Estimated by a model fitted to DFT

estimated r2SCAN+rVV10 run on Pm-3m LiTl(110)/P63/mmc Cr2AlC(0001) interface finished: interfacial work of separation = 2.59 J m⁻²
estimated r2SCAN+rVV10 run on Pm-3m LaPb3(110) on Pm-3m LaPd3(100) finished: interfacial work of separation = 2.48 J m⁻²
estimated r2SCAN+rVV10 run on P6222 TaGe2(0001) on Pm-3m BaZrO3(100) (remark: this method failed a lab check: work of separation) finished: interfacial work of separation = 1.56 J m⁻²
estimated r2SCAN+rVV10 run on Fd-3m ZrMo2(110) on P31c Si3N4(10-10) (remark: this method failed a lab check: work of separation) finished: interfacial work of separation = 3.78 J m⁻²
estimated r2SCAN+rVV10 run on Ga2O3(100) (β-gallia structure)–Sc(0001) interface (remark: this method failed a lab check: a work of adhesion's change between two substrates) finished: interfacial work of separation = 2.38 J m⁻²
estimated r2SCAN+rVV10 run on P63/mmc Dy(10-10)/R-3m RbTmS2(0001) interface (remark: this method failed a lab check: work of separation) finished: interfacial work of separation = 1.04 J m⁻²
estimated r2SCAN+rVV10 run on CuPd(110) on MgAl2O4(001) (spinel structure) (remark: this method failed a lab check: a work of adhesion's change between two substrates) finished: interfacial work of separation = 0.93 J m⁻²
estimated r2SCAN+rVV10 run on P21/m Pt6Si5(001)/Pmn21 Cu3AsS4(010) interface (remark: this method failed a lab check: work of separation) finished: interfacial work of separation = 1.66 J m⁻²
estimated r2SCAN+rVV10 run on Pm-3m HoRh(110)/P63/mmc Re(0001) interface finished: interfacial work of separation = 3.74 J m⁻²
estimated r2SCAN+rVV10 run on Fm-3m VH2(110)/I4/mmm NbGa3(101) interface finished: interfacial work of separation = 2.5 J m⁻²
estimated r2SCAN+rVV10 run on P4/mmm NbIr(110) on Fm-3m Pt(100) finished: interfacial work of separation = 6.78 J m⁻²
estimated r2SCAN+rVV10 run on Pm-3m NdHg(111)/Fm-3m Rb2O(110) interface (remark: this method failed a lab check: work of separation) finished: interfacial work of separation = 1.23 J m⁻²
estimated r2SCAN+rVV10 run on P-3m1 Ta2C(0001)/P4/mmm TaRu(110) interface finished: interfacial work of separation = 5.63 J m⁻²
estimated r2SCAN+rVV10 run on P63/mmc CuS(0001)/P63/mmc Ru(0001) interface finished: interfacial work of separation = 2.53 J m⁻²
estimated r2SCAN+rVV10 run on Pm-3m Ni3Si(100) on Cmcm TlI(010) (remark: this method failed a lab check: work of separation) finished: interfacial work of separation = 1.35 J m⁻²
estimated r2SCAN+rVV10 run on Fm-3m ThN(100)/Fm-3m Cu(111) interface finished: interfacial work of separation = 2.43 J m⁻²
estimated r2SCAN+rVV10 run on Pm-3m MgAg(110)/R-3c Ni3C(10-14) interface finished: interfacial work of separation = 3 J m⁻²
estimated r2SCAN+rVV10 run on P4/mmm TiAl(110) on Pm-3m SrMnO3(110) (remark: this method failed a lab check: work of separation) finished: interfacial work of separation = 3 J m⁻²
estimated r2SCAN+rVV10 run on P63/mmc Nd(0001)/Pnma Sr2Si(001) interface (remark: this method failed a lab check: work of separation) finished: interfacial work of separation = 1.23 J m⁻²
estimated r2SCAN+rVV10 run on Fm-3m Au(110)/Fd-3m C(111) interface (remark: this method failed a lab check: work of separation) finished: interfacial work of separation = 1.55 J m⁻²
estimated r2SCAN+rVV10 run on P4/nmm BiOF(001) on Pnma LaBO3(101) finished: interfacial work of separation = 0.56 J m⁻²
estimated r2SCAN+rVV10 run on Nb2C(0001) (anti-CdI2 structure)–TiN(001) interface (remark: this method has passed no lab check, and failed one on pairs that react) finished: interfacial work of separation = 3.04 J m⁻²
estimated r2SCAN+rVV10 run on R-3m NaN3(01-12)/Ibam SiS2(110) interface finished: interfacial work of separation = 0.2 J m⁻²
estimated r2SCAN+rVV10 run on Fm-3m ZrN(100) on I-42d AgGaS2(110) (remark: this method failed a lab check: work of separation) finished: interfacial work of separation = 1.42 J m⁻²
estimated r2SCAN+rVV10 run on Cmcm CaTi2O4(001)/Pm-3m YbIn(110) interface finished: interfacial work of separation = 1.58 J m⁻²
estimated r2SCAN+rVV10 run on Fm-3m ThN(100)/P213 CoSi(110) interface finished: interfacial work of separation = 2.34 J m⁻²
estimated r2SCAN+rVV10 run on P63/mmc Os(0001)/Fd-3m LuIr2(111) interface finished: interfacial work of separation = 5.32 J m⁻²
estimated r2SCAN+rVV10 run on Im-3m W(111)/P63/mmc NbSe2(0001) interface finished: interfacial work of separation = 2.16 J m⁻²
estimated r2SCAN+rVV10 run on Im-3m Na(110)/P4/nmm BiOI(001) interface (remark: this method failed a lab check: work of separation) finished: interfacial work of separation = 0.51 J m⁻²
estimated r2SCAN+rVV10 run on R-3m Bi(01-12)/P6222 TaGe2(10-10) interface finished: interfacial work of separation = 1.62 J m⁻²
estimated r2SCAN+rVV10 run on Pm-3m HoRh(110)/P42/mnm ZnSb2O6(101) interface (remark: this method failed a lab check: work of separation) finished: interfacial work of separation = 3.71 J m⁻²
estimated r2SCAN+rVV10 run on Pm-3m YbHg(110)/I-4 Cu2ZnSnS4(100) interface (remark: this method failed a lab check: work of separation) finished: interfacial work of separation = 1.98 J m⁻²